Machine-learning estimates, not calculations

surrogate r2SCAN+rVV10 gives TaAs2(20-1) [C2/m]/Ac2O3(0001) [P-3m1] (remark: this method failed a lab check: work of separation) a W_sep of 1.4 J m⁻².
surrogate r2SCAN+rVV10 gives CdZnTe2(001) [P-4m2] [zincblende (100)]/Zn2SnO4(001) [Imma] [spinel (100)] a W_sep of 1.2 J m⁻².
surrogate r2SCAN+rVV10 gives Cu2GeSe3(010) [Cc]/GaN(110) [F-43m] a W_sep of 1 J m⁻².
surrogate r2SCAN+rVV10 predicts that Al(001) on BaO-ended BaTiO3(001) (cubic perovskite structure) (remark: this method failed a lab check: a work of adhesion's change between two substrates) has a W_sep of 0.6 J m⁻².
surrogate r2SCAN+rVV10 predicts that YPd3(110) [Pm-3m]/Ba2BiSbO6(01-12) [R-3] (remark: this method failed a lab check: work of separation) has a W_sep of 1.7 J m⁻².
surrogate r2SCAN+rVV10 predicts that CaPtO3(110) [Cmcm]/MgSe2(110) [Pa-3] has a W_sep of 1.8 J m⁻².
surrogate r2SCAN+rVV10 gives TaB2(10-12) [P6/mmm]/BaAg2(011) [Imma] a W_sep of 2 J m⁻².
surrogate r2SCAN+rVV10 predicts that P4/mbm Nb3B2(100) on I41/amd Mo2N(100) has a W_sep of 4.4 J m⁻².